Task: estimate the ML-r²SCAN result for TiPdIr₄ in Cmmm, orthorhombic.
Answer: plasma frequency ωp 5.0 eV

Q: What does ML-r²SCAN give for Mn at infinite dilution in fcc Pd?
A: The solution energy E_sol (elemental solute reference) is -1.6 eV.

Q: What does ML-r²SCAN give for the (210) surface of MnCoSn in F-43m?
A: The vacuum work function is 4.2 eV.

Task: estimate the ML-r2SCAN+rVV10 with HSE06 band edges result for a film of CuAu(101) on ZrO₂(111) (baddeleyite structure).
Answer: n-type Schottky barrier 1.6 eV

Q: What does ML-r2SCAN+rVV10 give for Na₂CdSiTe₂Se₂ in Fmm2, orthorhombic (remark: without LO-TO splitting)?
A: The ω_max(Γ) is 389 cm^-1.

Q: What does ML-r²SCAN give for the (010) surface plane of BiScO₃ in Pcca, orthorhombic?
A: The valence band maximum below the vacuum level is 4.9 eV.

Q: What does ML-HSE06 give for BaNi(GeO3)2 in Pmc21?
A: The estimated energy gap is 4.2 eV.

Q: What does ML-r²SCAN give for C₁₁H₉BrN₂O₂ in P-1, triclinic?
A: The E_form is -0.1 eV atom⁻¹.